an ML model of a learned potential predicts that non-crystalline SiTeSeS (atomic ratio Si:Te:Se:S = 28:33:27:12) has a density ρ of 3.53 g/cm³. ML-r2SCAN+rVV10 predicts that C₈H₇N₃ (P2₁/c) has a CBM effective mass of 4.9 m₀.